CrSe$_{2}$ bilayer by ML-r²SCAN+rVV10 (remark: this method failed a lab check) → separation energy per unit area 0.44 J/m2